Machine-learning estimates, not calculations

At the ML-HSE06 level, an interstitial Be atom and P substituting for Hf side by side in monoclinic HfO2 [P21/c] shows a binding energy of the -3 complex of 2.21 eV.